Estimates, from a fitted model

# ML-estimated polycrystalline Poisson's ratio; ML-estimated atomic volume [Å³]; ML-estimated linear thermal expansion coefficient [10⁻⁶/K]
TmGe6Pd6 0.34 16.24 14
intermetallic Mn2Co5Ni7Pd2 0.31 11.97 13
Ba0.42Sb1.91Ni4Sn10.09 0.29 22.0 15
selenium diiodide 0.27 37.9 42
intermetallic Mg2Zr 0.24 22.5 14
Al2BaO7Sm2 0.24 12.22 9
BaSm2Fe2O7 (space group I4/mmm) 0.29 13.11 11
Gd2.29Ho0.71VO7 0.30 13.32 7.3